formula & space group & case & functional & remark & result \\
\hline
amorphous La40Hf27Zr18Si15 oxide & - & - & ML-r²SCAN with HSE06's shift & a learned potential made the glass; this method failed a lab check & predicted Tauc gap 5.51 eV \\
Sr$_4$Hf$_3$S$_{10}$ & No. 139 & (110)-oriented surface, from the bulk band edges & ML-r²SCAN+rVV10 & - & ionization potential 5.78 eV \\
P$_3$O$_5$ & No. 15 & neutral V$_{O}$, oxygen-rich environment & ML-r²SCAN & - & formation energy 3.36 eV \\
In0.1875Al0.8125As/InAs0.75P0.25 on InP(001) & - & - & ML-HSE06 with spin–orbit coupling & this method failed a lab check & hole barrier from the first layer into the second -0.34 eV \\